Approximate values from a learned model for materials that may not exist (not first-principles results)

[ML-r²SCAN] amorphous Si₀.₈₂Ta₀.₁₈O₂.₀₉ (remark: a learned potential made the glass): formation energy = -2.92 eV/atom
[ML-r2SCAN+D3] amorphous S₀.₄₈Ge₀.₄₂Ga₀.₁ (remark: a learned potential made the glass): formation energy = -0.24 eV/atom
[ML-r²SCAN] amorphous Si₀.₅₂Al₀.₃₃Sc₀.₁₅O₁.₇₆ (remark: a learned potential made the glass): formation energy = -3.08 eV/atom
[ML-r2SCAN+D3] amorphous Se₀.₇₄Ge₀.₁₇Si₀.₀₉ (remark: a learned potential made the glass): formation energy = -0.19 eV/atom
[ML-r²SCAN] amorphous Ti62Sb32Sc6 oxynitride with 30% N (remark: a learned potential made the glass): formation energy = -1.94 eV/atom
[ML-r²SCAN] amorphous germanium tantalum lanthanum oxynitride (Ge₀.₄₆Ta₀.₄₂La₀.₁₂O₁.₃₅₈N₀.₅₂₈) (remark: a learned potential made the glass): formation energy = -2.13 eV/atom
[ML-r2SCAN+D3] amorphous S₀.₅₄As₀.₂₆Ga₀.₂ (remark: a learned potential made the glass): formation energy = -0.34 eV/atom
[ML-r²SCAN] amorphous Si₀.₄₉La₀.₄₃Al₀.₀₈O₁.₇₅ (remark: a learned potential made the glass): formation energy = -3.33 eV/atom
[ML-r²SCAN] amorphous Si₀.₆₆Ti₀.₂₄Al₀.₁O₁.₉₅ (remark: a learned potential made the glass): formation energy = -2.96 eV/atom
[ML-r²SCAN] amorphous Al₀.₃₈Ta₀.₃₄La₀.₂₈O₁.₈₄ (remark: a learned potential made the glass): formation energy = -3.27 eV/atom
[ML-r²SCAN] amorphous Si70Sr21Sc9 oxynitride with 5% N (remark: a learned potential made the glass): formation energy = -2.97 eV/atom
[ML-r²SCAN] amorphous Si₀.₇₆Sc₀.₁₃La₀.₁₁O₁.₈₈ (remark: a learned potential made the glass): formation energy = -3.09 eV/atom
[ML-r²SCAN] amorphous silicon magnesium lanthanum oxynitride (Si₀.₆₈Mg₀.₁₇La₀.₁₅O₀.₉₁₄N₀.₅₆) (remark: a learned potential made the glass): formation energy = -2.30 eV/atom
[ML-r2SCAN+D3] amorphous Se₀.₅₉Si₀.₁₉Ga₀.₁₇Sb₀.₀₅ (remark: a learned potential made the glass): formation energy = -0.44 eV/atom
[ML-r2SCAN+D3] amorphous S₀.₄₃Se₀.₃₃Ge₀.₂₁Si₀.₀₃ (remark: a learned potential made the glass): formation energy = -0.18 eV/atom
[ML-r2SCAN+D3] amorphous Te₀.₅₆Ge₀.₂₄As₀.₂ (remark: a learned potential made the glass): formation energy = 0.08 eV/atom
[ML-r²SCAN] amorphous As oxynitride with 38% N (remark: a learned potential made the glass): formation energy = -1.16 eV/atom
[ML-r²SCAN] amorphous La₀.₄₉Si₀.₃₃Sc₀.₁₁Y₀.₀₇O₁.₆₇ (remark: a learned potential made the glass): formation energy = -3.47 eV/atom
[ML-r²SCAN] amorphous Si₀.₄₉Sc₀.₄Sr₀.₁₁O₁.₆₉ (remark: a learned potential made the glass): formation energy = -3.28 eV/atom
[ML-r²SCAN] amorphous Te₀.₄₁Ta₀.₄Al₀.₁₉O₂.₁ (remark: a learned potential made the glass): formation energy = -2.37 eV/atom
[ML-r²SCAN] melt-quenched amorphous 98SiO2·2Ta2O5 (remark: a learned potential made the glass): formation energy = -2.92 eV/atom
[ML-r2SCAN+D3] amorphous Ge36Sb11Se37Te16 (remark: a learned potential made the glass): formation energy = -0.07 eV/atom
[ML-r²SCAN] amorphous Mg65Si19Y16 oxide (remark: a learned potential made the glass): formation energy = -3.04 eV/atom
[ML-r²SCAN] amorphous Si84Ta16 oxide (remark: a learned potential made the glass): formation energy = -2.93 eV/atom
[ML-r2SCAN+D3] amorphous Ge24Se49Te27 (remark: a learned potential made the glass): formation energy = -0.08 eV/atom
[ML-r²SCAN] amorphous As79Mg21 oxynitride with 24% N (remark: a learned potential made the glass): formation energy = -1.66 eV/atom
[ML-r²SCAN] amorphous Si₀.₇₉Sc₀.₁₆Mg₀.₀₅O₁.₈₇ (remark: a learned potential made the glass): formation energy = -3.01 eV/atom
[ML-r2SCAN+D3] amorphous Te₀.₇₉Si₀.₁₃Se₀.₀₈ (remark: a learned potential made the glass): formation energy = 0.05 eV/atom
[ML-r²SCAN] amorphous Ge60Ti40 oxynitride with 36% N (remark: a learned potential made the glass): formation energy = -1.80 eV/atom
[ML-r2SCAN+D3] amorphous Te₀.₄₇Se₀.₂₇As₀.₂₂Sb₀.₀₄ (remark: a learned potential made the glass): formation energy = 0.06 eV/atom
[ML-r2SCAN+D3] amorphous As23Te67S10 (remark: a learned potential made the glass): formation energy = 0.10 eV/atom
[ML-r2SCAN+D3] amorphous Te₀.₅₈Ge₀.₂₂Se₀.₂ (remark: a learned potential made the glass): formation energy = 0.02 eV/atom